crystal, symmetry, method, Debye temperature [K]
SrRu4Sb6, I-42m, ML-r²SCAN, 320
Ba3LaIr4Rh4, R3m, ML-r²SCAN, 209
CaSc2W3, P4/mmm, ML-r²SCAN, 265
CsDyAlVO6, P-1, ML-r²SCAN, 301
ErCrS3, Pnma, ML-r²SCAN, 378
Y4SnBiRh, Cmcm, ML-r²SCAN, 241
CuAlTeS, I212121, ML-r²SCAN+rVV10, 303
Zn2YAu3, Cmmm, ML-r²SCAN, 187